Estimates from a network trained on simulations for possibly hypothetical materials (not calculations)

cesium(110)/magnesium oxide (100) Schottky contact, fit 2
functional: ML-r2SCAN+rVV10 with HSE06 band edges
remark: this method failed a lab check
barrier height ΦBn: 2.3 eV

Y3Ga(001) [Pnma, #62]
functional: ML-DFT (r2SCAN)
work function φ: 3.2 eV

SrMg3Ag9(100) [C2/m, #12]
functional: ML-RPBE
RPBE-calculated hydrogen adsorption energy ΔE_H*: 0.0 eV

distrontium stannate [I4/mmm, #139], P at the Sn position (P_Sn)
functional: ML-hybrid DFT (HSE06)
remark: further charges may be stable
acceptor ionization energy (0/-): 4.2 eV

BiTi2O2 [I4/mmm, #139], diffusion of interstitial Bi, path: the easiest
functional: ML-r2SCAN on a learned potential's paths
migration energy: 0.4 eV

BaZnTi2O6(110) [C2/c, #15], from the bulk band edges
functional: ML-hybrid DFT (HSE06)
ionization energy: 7.3 eV

Li5Pu3Np2O10(10-11) [R-3m, #166]
functional: ML-r2SCAN+U
ionization energy: 2.5 eV

Al0.75Ga0.25As0.375P0.625/In0.0625Ga0.9375As heterojunction on a (110) Ge substrate
functional: ML-HSE06+SOC
remark: this method failed a lab check
VBO (Al0.75Ga0.25As0.375P0.625 relative to In0.0625Ga0.9375As): -0.7 eV

CdS2(210) [Pa-3, #205]
functional: ML-r2SCAN+rVV10
ionization energy: 5.3 eV

HfMoAl [Amm2], (013) surface
functional: ML-DFT (r2SCAN)
work function φ: 4.0 eV

palladium(110)/palladium diselenide monolayer contact
functional: ML-r2SCAN+rVV10
work of separation without relaxation: 1.9 J/m^2

FeV2O6 [Pbcn], Fe migration by the interstitial mechanism, charge: 2, path: the easiest
functional: ML-r2SCAN+U on a learned potential's paths
migration energy: 1.4 eV